Compound & Space group & Functional & Remark & Result \\
\hline
1L-MoS$_{2}$ supported on NbS$_{2}$ & - & ML-r2SCAN+rVV10 with HSE06 band edges & this method failed a lab check & electron barrier 1.74 eV \\
LiGe$_{2}$Ag$_{3}$ & Cmmm, no. 65 & ML-r2SCAN+rVV10 & - & shear modulus 22.0 GPa \\
a-Ga-Al-O (cation ratio Ga:Al = 72:28) & - & ML-hybrid DFT (HSE06) & a learned potential made the glass & predicted gap with tail states 4.32 eV \\
a-Te$_{28}$Se$_{72}$ & - & ML-r2SCAN+D3 & a learned potential made the glass & predicted gap without tail states 1.16 eV \\